Predictions of a model fitted to DFT for materials that may not exist.

When 1L-Bi2Te3 on an In(001) electrode is calculated with ML-r2SCAN+rVV10 with HSE06 band edges (remark: this method failed a lab check), the n-SBH is -0.75 eV.
When Cd2SeTe(110) contacted by ZrB12 is calculated with ML-r2SCAN with HSE06 band edges (remark: this method failed a lab check), the n-SBH is -0.24 eV.
When amorphous Fe64Si16Ta20 is calculated with ML-DFT (r2SCAN) (remark: a learned potential made the glass), the formation energy per atom is -0.03 eV atom⁻¹.
When AcY2Rb3Se6 in C2/m, #12 is calculated with ML-r2SCAN and r2SCAN+rVV10, the high-frequency relative permittivity is 4.78.
We ran ML-r2SCAN+rVV10 on Tl(0001) on a C-terminated tungsten carbide-structured WC(0001) substrate (remark: this method failed a lab check) and found that its reversible work per unit area to separate the interface into two free surfaces is 2.07 J m-2.
We ran ML-DFT (r2SCAN) on Te as a dilute alloying solute in Hf in P63/mmc, #194 and found that its impurity solution energy relative to its pure element is -0.29 eV.
We ran ML-r2SCAN+rVV10 on amorphous Fe76Y17Ga7 oxide (remark: a learned potential made the glass) and found that its Young's modulus is 105 GPa.
When the CaSnO3/KTa0.5Nb0.5O3 interface on CaHfO3(001) is calculated with an ML model of a dielectric-dependent hybrid + spin-orbit coupling (remark: this method failed a lab check), the conduction band discontinuity ΔE_c (positive if higher in the second layer) is -0.80 eV.